Surrogate-model predictions (not calculations).

Formula & Symmetry & Method & Remark & Result \\
\hline
ZnMgSe (Zn content 87.5%)/InGaP (In content 62.5%) heterostructure (substrate: InP(001)) & - & ML-HSE06+SOC & this method failed a lab check & valence band offset Ev(Zn0.875Mg0.125Se) − Ev(In0.625Ga0.375P) -0.51 eV \\
orthorhombic Ca2Cu2Zn(100) surface & Immm, orthorhombic & ML-PBEsol & - & E_surf 0.83 J m⁻² \\